Q: What does ML-HSE06 give for Cs4Cu2PdF12 (space group I41/amd)?
A: The estimated band gap is 3.31 eV.

Q: What does ML-HSE06 give for U2SrBaK2N6 (space group C2/c, monoclinic)?
A: The estimated band gap is 2.36 eV.